Estimates, from a fitted model

# ML-estimated enthalpy of formation [eV per atom]; ML-estimated Debye temperature θ_D [K]; ML-estimated thermal conductivity κ [W/(m K)]; ML-estimated mean atomic volume [Å³]
Zn4Cd2GeTe7 is -0.46 195 1.20 29.9
Ga2FeNi is -0.30 381 23.5 12.44
iron triiodide is -0.30 120 1.11 35.6
NH4Ga(SO4)2 is -1.32 402 1.52 10.02
CoSeTi2 (Pm-3m) is -0.77 377 13.1 15.38
RbLa6CrO11 is -3.40 365 1.58 16.37
TiZn2Se4 is -0.94 225 1.45 23.5
KTlTe2 is -0.62 130 0.63 35.0
SrMgAgF5 is -3.25 336 1.20 14.01
DyGd2 is -0.08 176 6.7 32.3
SnS3 is -0.49 239 2.78 22.6
hafnium diarsenide is -0.85 347 4.65 18.55
LaTl2 is -0.47 158 10.4 28.8
LaFe3 is 0.00 251 7.4 17.11
K6PS5I is -1.32 192 0.71 30.7
GaSi3 is 0.02 452 27.2 18.81
Y3Sb is -0.72 249 3.89 28.8
LuPd5 is -0.51 276 42.9 16.77
Sm0.92Pr0.08CoO2.982 is -2.61 482 3.64 10.73
Li3FeI6 is -0.99 138 0.86 32.2
CeGa11 is -0.25 275 19.4 18.87
Ba3Be2O5 (P21/c) is -3.03 343 2.14 15.66
InS2 is -0.58 248 2.35 22.3
Cr2Ge2S5 is -0.65 326 1.90 18.47
KSi3ClO10 is -1.96 401 2.18 14.67
GeC is 0.12 741 536 11.92
Cr3Sn is 0.03 401 6.4 14.19
BeFe2O4 is -2.08 658 9.9 9.59
Ir3Hg8O8 (C2/c) is -0.58 161 1.77 17.34
KIF2 is -1.95 170 1.29 22.5
GeOs is -0.11 282 6.1 14.63
CaTaGa2 is -0.36 286 17.4 20.1